Ti4V8Ga2SnIr18 (space group I4/mmm)
functional: ML-r2SCAN
resistivity–mean free path product along the worst axis: 47.5 ×10⁻¹⁶ Ω m²

Y2ZrAl3TePt9 (space group P1)
functional: ML-r2SCAN
resistivity–mean free path product along the worst axis: 53 ×10⁻¹⁶ Ω m²